Estimates, from a fitted model

Columns: ML-estimated energy gap [eV]; ML-estimated enthalpy of formation [eV/atom]; ML-estimated fusion temperature [K]
Bi1.99Ca0.01Se3: 0.32 -0.30 991
Ga2SiSnSe6: 1.96 -0.60 1011
Fe1.4In0.6BP3O12: 3.39 -2.33 1251
SbS5P: 2.38 -0.25 663
AgZrCsSe3: 1.13 -1.24 1270
K2Cd3B16O28: 4.51 -2.54 1235
InCs3S3 [P21/c, No. 14]: 3.26 -1.31 1028
KBaH3Pd: 2.48 -0.46 886
In2LiSbSe2: 1.25 -0.66 1016
PdBa2Te8: 0.52 -0.80 1030
La0.95Ce0.05AlO3: 5.52 -3.73 2351
AlSBr7 [Pc, No. 7]: 2.63 -0.63 357
Ag3SBr0.82I0.18: 1.08 -0.23 883
Zn0.67Cd0.33Te: 1.98 -0.55 1320
BaNdAlS4: 3.40 -2.11 1652
MoBi2LiKO7: 3.13 -1.81 1022